These calculated values have been blurred a little, so none is exact.

If approximate r²SCAN is used for tantalum in rhodium at 550 K, the resulting GB segregation free energy is -0.32 eV.
The approximate HSE06 data give the pair binding energy (positive means attraction) for neutral defects for the O_P–Si_In complex in cubic InP (F-43m) as about 1.30 eV.
For Bi_Ge or Bi_Si at the interface between Si and the Si0.75Ge0.25(001) substrate (1.66×10¹⁴ per cm²) (remark: the alloy is an ordered stand-in), the approximate HSE06 energy to move the impurity from the Si0.75Ge0.25 interior to the silicon interior is -0.02 eV.
The table lists the approximate r²SCAN E(impurity at interface) − E(impurity in bulk Si) for Zn_Si at the GaP/Si(001) heterointerface (1.69×10¹⁴ per cm²) as about -0.89 eV.
Approximate HSE06 + spin-orbit coupling | the ZnSeTe (31.25% Te)/ZnCdSe (93.75% Zn) heterojunction grown on ZnSe0.6875Te0.3125(001) | valence band lineup (first layer measured from the second layer) | about 0.3 eV
For the Ge_Zr–Ta_Zr complex in monoclinic ZrO2, we find the approximate r²SCAN (−/+) CTL above the VBM to be about 3.05 eV.
Note on a GaP(110) (F-43m)/HfZrO4(001) (P-1) [baddeleyite (001)] stack: work per unit area to separate the interface into two free surfaces with approximate r²SCAN+rVV10 is about 0.63 J m-2.
In the case of the Si0.75Ge0.25/Si(001) heterostructure with an interfacial Ge or Si atom replaced by Be (1.69×10¹⁴ per cm²) (remark: the alloy is an ordered stand-in), the interfacial segregation energy relative to bulk Si0.75Ge0.25 from approximate HSE06 is about 0.08 eV.
The predicted valence band lineup (bottom layer measured from the top layer) for BiTeBr on SnSe2 (remark: this method failed a lab check: barrier for holes), using approximate r²SCAN+rVV10 with HSE06 band edges, is about 0.53 eV.
The approximate r²SCAN prediction for the (3−/−) CTL above the VBM of the H_i–O_i complex in beta-Si3N4 (remark: the host may rearrange around H_i–O_i(-1)) is about 4.87 eV.
Estimated relative energy of the most stable configuration found at 4.01 Å separation (q = +1, closest pair set to zero) for Ga on Ge's site next to S on Ge's site in diamond-cubic Ge (Fd-3m) (approximate r²SCAN): about 0.32 eV.
For the Schottky barrier height for holes for the V2B3/O-terminated diamond(110) interface (remark: this method failed its lab check), the approximate r²SCAN with HSE06 band edges value is 1.2 eV.
The approximate HSE06 value of the interfacial segregation energy relative to bulk In0.5Al0.5P for boron incorporated on aluminum, gallium or indium sites at the interface between In0.5Al0.5P and the In0.5Ga0.5P(001) substrate (1.55×10¹⁴ per cm²) is about -0.1 eV.
Note that the approximate r²SCAN E(impurity at interface) − E(impurity in bulk Si) for the Si0.75Ge0.25/Si(110) heterostructure with an interfacial Ge or Si atom replaced by Te (1.19×10¹⁴ per cm²) (remark: the alloy is an ordered stand-in) is -0.05 eV.
Modelling interfacial Si occupying Al or Ga lattice sites in the Al0.25Ga0.75As/GaAs(001) heterostructure (0.78×10¹⁴ per cm²) with approximate r²SCAN, one finds that the interfacial segregation energy relative to bulk GaAs is about -0.04 eV.
